- LaZn2B3As3N3O11 (P-1), (1-10) surface: ML-PBEsol surface energy 0.67 J/m²
- Bi₄Pd₂Ir (No. 12), (111) face: ML-r²SCAN surface energy 0.65 J/m²
- ZnZr₃ (No. 221), (111) face: ML-r²SCAN+rVV10 surface energy 1.92 J/m²
- IrNiBa₂O₆ (No. 166), (10-17) face: ML-r²SCAN surface energy 0.87 J/m²
- V₅C (No. 12), (101) face: ML-r²SCAN surface energy 2.79 J/m²
- PdC (palladium monocarbide) (No. 166), (0001) face: ML-r²SCAN surface energy 1.25 J/m²
- AgSnTeRhO₆ (No. 74), (001) face: ML-r²SCAN surface energy 0.79 J/m²
- ordered TiIn₀.₇₅Ga₀.₂₅ (No. 123), (111) face: ML-r²SCAN surface energy 1.42 J/m²
- Mn₂La₃Ge₇ (No. 65), (100) face: ML-r²SCAN surface energy 0.90 J/m²
- Be3Nb10Si24Ni18W6 (I4mm), (101) surface: ML-r²SCAN surface energy 2.21 J/m²
- ordered PBr₂.₅I₀.₅ (No. 9), (110) face: ML-r²SCAN+rVV10 surface energy 0.14 J/m²
- ZnOHCl (No. 62), (121) face: ML-r²SCAN surface energy 0.33 J/m²